Compound; Space group; Method; Remark; Highest phonon wavenumber at q = 0 (without LO–TO splitting) [cm-1]
orthorhombic CuGeTe; Pnma; ML-r2SCAN; without LO-TO splitting; 227
monoclinic KScGeSe4; Cm; ML-r²SCAN+rVV10; without LO-TO splitting; 326
tetragonal Sr2LaCu2RuO8; P4/mbm; ML-r2SCAN; without LO-TO splitting; 696
Ti2N; Pbcn; ML-r2SCAN; without LO-TO splitting; 632
Fe2P; P-62m; ML-r2SCAN; without LO-TO splitting; 454
Ba2CaC6O6N6; R-3; ML-r2SCAN; without LO-TO splitting; 1591
orthorhombic Tb3Zr3Al2C8; Pmm2; ML-r2SCAN; without LO-TO splitting; 1218
triclinic La2Bi6Se3SO20; P1; ML-r2SCAN; without LO-TO splitting; 950
monoclinic Bi2CaF8; C2/m; ML-r2SCAN; without LO-TO splitting; 459
monoclinic Ba3Co12O20F; Cm; ML-r²SCAN+U; without LO-TO splitting; 740
monoclinic CuAlGe2S6; C2/c; ML-r²SCAN+rVV10; without LO-TO splitting; 471
monoclinic CrMnSi4; P2; ML-r2SCAN; without LO-TO splitting; 496
orthorhombic TiNb5Co6; Immm; ML-r2SCAN; without LO-TO splitting; 289
monoclinic Ba4La2Mn3N9; C2/m; ML-r2SCAN; without LO-TO splitting; 780
orthorhombic La2Ce4O11; Pnn2; ML-r2SCAN; without LO-TO splitting; 619
monoclinic LiMgAlS3; Cc; ML-r2SCAN; without LO-TO splitting; 469